Surrogate-model predictions

Calculations on F-43m CuCl(110) on Fddd SrN6(001) with ML-predicted r²SCAN+rVV10 yield a work of separation of 0.44 J/m².
Calculations on ZrMo₂(111) [Fd3̄m]/ruthenium(0001) [P6₃/mmc] with ML-predicted r²SCAN+rVV10 yield a work of separation of 5.84 J/m².
Calculations on gallium(111) [Cmce]/palladium tetrafluoride (110) [Fdd2] with ML-predicted r²SCAN+rVV10 (remark: this method failed a lab check: work of separation) yield a work of separation of 4.22 J/m².
Calculations on yttrium dititanate (110) [Fd3̄m]/Sr₃SiO(100) [Pnma] with ML-predicted r²SCAN+rVV10 yield a work of separation of 1.2 J/m².
With ML-predicted r²SCAN+rVV10, we obtain for barium hydride chloride (001) [P4/nmm]/potassium cuprate(III) (010) [Cmcm] a work of separation of 0.17 J/m².
With ML-predicted r²SCAN+rVV10, we obtain for P-43m Cu3VS4(100) on Fm-3m LaN(100) a work of separation of 1.44 J/m².
Calculations on silver gallium telluride (110) [I4̄2d]/RbNdS₂(101̄4) [R3̄m] with ML-predicted r²SCAN+rVV10 yield a work of separation of 0.44 J/m².
Calculations on Nb₃B₂(100) [P4/mbm]/Ta₂Ni(110) [I4/mcm] with ML-predicted r²SCAN+rVV10 yield a work of separation of 4.77 J/m².
With ML-predicted r²SCAN+rVV10, we obtain for Pnma MoGe2(001) on Cmmm Nb5B6(010) a work of separation of 4.47 J/m².
Calculations on Pm-3m TmTl(100) on Fm-3m Cu(100) with ML-predicted r²SCAN+rVV10 yield a work of separation of 3 J/m².
Calculations on TmTl(100) [Pm3̄m]/trivanadium silicide (100) [Pm3̄n] with ML-predicted r²SCAN+rVV10 yield a work of separation of 3.07 J/m².
With ML-predicted r²SCAN+rVV10, we obtain for gallium arsenide (100) [F4̄3m]/ceria(110) [Fm3̄m] a work of separation of 1.45 J/m².
Calculations on P-6m2 LiPd(10-10) on P63mc CdS(11-20) with ML-predicted r²SCAN+rVV10 (remark: this method failed a lab check: work of separation) yield a work of separation of 1.55 J/m².
With ML-predicted r²SCAN+rVV10, we obtain for protactinium nitride (100) [Fm3̄m]/MgMoN₂(0001) [P6₃/mmc] (remark: this method failed a lab check: work of separation) a work of separation of 1.38 J/m².
With ML-predicted r²SCAN+rVV10, we obtain for the cobalt aluminide (110)/ditungsten carbide (101) interface (remark: this method has passed no lab check, and failed one on pairs that react) a work of separation of 3.74 J/m².
Calculations on BaAg₅(0001) [P6/mmm]/gallium selenide (0001) [P6₃/mmc] with ML-predicted r²SCAN+rVV10 (remark: this method failed a lab check: work of separation) yield a work of separation of 0.57 J/m².
Calculations on yttrium fluoride (010) [Pnma]/SrN₂O₆(110) [Pa3̄] with ML-predicted r²SCAN+rVV10 yield a work of separation of 0.44 J/m².
Calculations on AuZn(111) [Pm3̄m]/sodium chloride (110) [Fm3̄m] with ML-predicted r²SCAN+rVV10 (remark: this method failed a lab check: work of separation) yield a work of separation of 0.46 J/m².
Calculations on Pm-3m BaNbO3(100) on Fd-3m PrPt2(111) with ML-predicted r²SCAN+rVV10 yield a work of separation of 2.42 J/m².
With ML-predicted r²SCAN+rVV10, we obtain for Fm-3m Pb(111) on C2/m BaBiO3(010) (remark: this method failed a lab check: work of separation) a work of separation of 1.1 J/m².
With ML-predicted r²SCAN+rVV10, we obtain for F-43m TmNiSb(110) on P21/m Bi2In4S9(001) a work of separation of 1.58 J/m².
Calculations on P2/c MgWO4(010) on C2/m HgCdO2(11-1) with ML-predicted r²SCAN+rVV10 yield a work of separation of 0.84 J/m².
With ML-predicted r²SCAN+rVV10, we obtain for Pm-3m Sc3InN(110) on Pm-3m RbCaF3(110) (remark: this method failed a lab check: work of separation) a work of separation of 1.2 J/m².
With ML-predicted r²SCAN+rVV10, we obtain for trimolybdenum silicide (100) [Pm3̄n]/barium oxide (100) [Fm3̄m] (remark: this method failed a lab check: work of separation) a work of separation of 1.6 J/m².
With ML-predicted r²SCAN+rVV10, we obtain for P21/m NbSe3(001) on Fm-3m LaH2(110) a work of separation of 1.73 J/m².
With ML-predicted r²SCAN+rVV10, we obtain for copper(100) [Fm3̄m]/KHoS₂(101̄1) [R3̄m] (remark: this method failed a lab check: work of separation) a work of separation of 0.94 J/m².
With ML-predicted r²SCAN+rVV10, we obtain for Pnma TiB(101) on Cmcm NiB(010) a work of separation of 4.15 J/m².
With ML-predicted r²SCAN+rVV10, we obtain for dinickel boride (110) [I4/mcm]/copper zinc germanium sulfide (001) [I4̄2m] (remark: this method failed a lab check: work of separation) a work of separation of 2.05 J/m².
Calculations on SrAg₅(0001) [P6/mmm]/nickel disilicide (111) [Fm3̄m] with ML-predicted r²SCAN+rVV10 yield a work of separation of 2.02 J/m².
Calculations on calcium monophosphide (101̄0) [P6̄2m]/molybdenum trioxide (100) [Pnma] with ML-predicted r²SCAN+rVV10 yield a work of separation of 1.58 J/m².
With ML-predicted r²SCAN+rVV10, we obtain for iron(100) [Im3̄m]/TiRe(100) [Pm3̄m] a work of separation of 4.46 J/m².
Calculations on nickel monoaluminide (111) [Pm3̄m]/titanium disilicide (010) [Cmcm] with ML-predicted r²SCAN+rVV10 yield a work of separation of 4.03 J/m².